Output of a DFT surrogate:

When Sr2InOsO6 (space group Pna21) is calculated with ML-DFT (r2SCAN), the mean electron mass is 3.6 m_e.
When Bi₂ZnTe₂S₂ (space group P-1, triclinic) is calculated with ML-r2SCAN+rVV10, the mean electron mass is 0.262 m_e.
We ran ML-r2SCAN+U+rVV10 on K2CaMnCuCl9 (space group C2/c) and found that its mean electron mass is 8.0 m_e.
We ran ML-r2SCAN+rVV10 on CdAl2Te3Se (space group P1) and found that its mean electron mass is 0.262 m_e.
When K₄Y₃NpS₈ (space group R-3m, rhombohedral) is calculated with ML-r2SCAN+rVV10, the mean electron mass is 0.55 m_e.
When RbK₃Cd₂Sn₂ (space group Pm, monoclinic) is calculated with ML-DFT (r2SCAN), the mean electron mass is 0.63 m_e.
When Al₂B₄O₉ (space group Cc, monoclinic) is calculated with ML-DFT (r2SCAN), the mean electron mass is 0.67 m_e.
We ran ML-DFT (r2SCAN) on Al₂O₂(TeO₄) (space group C2/c, monoclinic) and found that its mean electron mass is 0.54 m_e.
We ran ML-DFT (r2SCAN) on Cr₃(VO₄)₂ (space group P1, triclinic) and found that its mean electron mass is 9.0 m_e.
When MnGeSiS₄ (space group Pnma, orthorhombic) is calculated with ML-DFT (r2SCAN), the mean electron mass is 0.87 m_e.
We ran ML-r2SCAN+rVV10 on Ge₉H₁₃N₅Se₆ (space group Pc, monoclinic) and found that its mean electron mass is 0.65 m_e.
We ran ML-r2SCAN+rVV10 on MgTlAgTe₃ (space group Cc, monoclinic) and found that its mean electron mass is 0.131 m_e.